Estimated by a model fitted to DFT

We ran estimated r2SCAN+rVV10 on a film of C15 PrMg2(110) on C15 NdMg2(110) and found that its work of separation W_sep is 2.2 J m⁻².

We ran estimated r2SCAN+rVV10 on Fddd TiSi2(010) on Pnma NdBO3(100) (remark: this method failed a lab check: work of separation) and found that its work of separation W_sep is 1.3 J m⁻².

When a film of trigonal BiPO4(10-10) on cubic OsSi(100) is calculated with estimated r2SCAN+rVV10, the work of separation W_sep is 1.8 J m⁻².

When a film of hexagonal AlB2(0001) on orthorhombic BaPd(111) is calculated with estimated r2SCAN+rVV10, the work of separation W_sep is 2.2 J m⁻².

We ran estimated r2SCAN+rVV10 on Pcca BiGaO3(001) on Fm-3m MnS(100) and found that its work of separation W_sep is 1 J m⁻².

We ran estimated r2SCAN+rVV10 on a film of fcc Pb(111) on B2 TiRe(100) and found that its work of separation W_sep is 2.8 J m⁻².

When I4/mcm Ir3Si(101) on Fd-3m LuIr2(111) is calculated with estimated r2SCAN+rVV10, the work of separation W_sep is 4.9 J m⁻².

We ran estimated r2SCAN+rVV10 on a film of fcc Au(110) on cubic InP(100) (remark: this method failed a lab check: work of separation) and found that its work of separation W_sep is 2.1 J m⁻².

We ran estimated r2SCAN+rVV10 on Fm-3m TbAs(100) on P-3m1 BaMg2Sb2(0001) (remark: this method failed a lab check: work of separation) and found that its work of separation W_sep is 0.8 J m⁻².

We ran estimated r2SCAN+rVV10 on Pb(001) on C-ended WC(0001) (tungsten carbide structure) (remark: this method has passed no lab check, and failed one on pairs that react) and found that its work of separation W_sep is 2.1 J m⁻².

We ran estimated r2SCAN+rVV10 on a film of orthorhombic Ba2ZnAs2(110) on orthorhombic AlInN2(100) [wurtzite (11-20)] and found that its work of separation W_sep is 1 J m⁻².

We ran estimated r2SCAN+rVV10 on a film of fcc Al(100) on cubic Ca(110) and found that its work of separation W_sep is 1.4 J m⁻².

We ran estimated r2SCAN+rVV10 on AgMg(110) on rutile-structured TiO2(100) (remark: this method failed a lab check: a work of adhesion's change between two substrates) and found that its work of separation W_sep is 1.2 J m⁻².

When a film of CsCl-type SmRh(100) on tetragonal Mo5Ge3(100) is calculated with estimated r2SCAN+rVV10, the work of separation W_sep is 3.7 J m⁻².

We ran estimated r2SCAN+rVV10 on a film of cubic HoTl(100) on pyrite CoS2(100) and found that its work of separation W_sep is 4.2 J m⁻².

When a film of cubic SrTl(110) on antiperovskite K3AuO(110) is calculated with estimated r2SCAN+rVV10 (remark: this method failed a lab check: work of separation), the work of separation W_sep is 0.9 J m⁻².